Output of a DFT surrogate for real and hypothetical materials (not calculations):

Calculations on a Rh2NiF9(0001) slab (space group P321, trigonal) with ML-r²SCAN yield a meta-GGA (r2SCAN) adsorption energy for *O of 2.83 eV.